## ScFeAsPO8 (Cmc21)
ML-r²SCAN results
electronic permittivity by r2SCAN: 3.87

## CuNi9O10 (#2)
ML-r2SCAN+U results
electronic permittivity: 5.71

## YIn3Ga4Se3SO8 (#87)
ML-r²SCAN results
electronic permittivity: 5.11

## Tl2H3C3O5 (#12)
ML-HSE06, on the structure from r2SCANh results
electronic permittivity in HSE06: 3.21

## Rb2PbSn (#15)
ML-HSE06 results
electronic permittivity: 8.4

## MoFKN2 (#69)
ML-r2SCAN and r2SCAN+rVV10 results
electronic permittivity: 6.07

## FrIO3 (#160)
ML-r²SCAN results
electronic permittivity: 3.29

## calcium metavanadate (#38)
ML-HSE06 results
electronic permittivity: 3.52

## Rb6La2Bi3Sb5Se18 (#42)
ML-r²SCAN results
electronic permittivity by r2SCAN: 8.9

## Rb2U3O8(SeO3)2 (#2)
ML-r²SCAN results
electronic permittivity: 3.27

## Rb2HfPb2S4O (P-1)
ML-r²SCAN results
electronic permittivity: 5.35

## UI2Cl (#63)
ML-r2SCAN and r2SCAN+rVV10 results
electronic permittivity: 5.17

## LiSc(CO3)2 (#165)
ML-r²SCAN results
electronic permittivity: 3.08

## NaSiSe2 (C2/m)
ML-HSE06 results
electronic permittivity: 4.68

## CaLuIO6 (P-31c)
ML-r²SCAN results
electronic permittivity by r2SCAN: 3.37

## LiAlW2N4 (#58)
ML-HSE06 results
electronic permittivity: 10.0

## Ca3Hf2Zn3SO9 (#2)
ML-PBE0 results
electronic permittivity: 3.76

## Ba(O3)F (#129)
ML-HSE06 results
electronic permittivity: 2.65

## CsBeCl3 (#12)
ML-r2SCAN+rVV10 and PBEsol+U results
electronic permittivity: 2.68

## Ra2Ni7Mo8IrO36 (#64)
ML-r2SCAN+U and HSE06 results
electronic permittivity: 4.08

## potassium telluride (#194)
ML-HSE06 results
electronic permittivity: 3.89

## KSrGeNbO6 (#216)
ML-r²SCAN results
electronic permittivity by r2SCAN: 4.59

## Li2TlAlSe4 (#82)
ML-r2SCAN and r2SCAN+rVV10 results
electronic permittivity: 5.68

## Tl2As4S7 (C2/c)
ML-HSE06, on the structure from r2SCAN+rVV10 results
electronic permittivity in HSE06: 6.77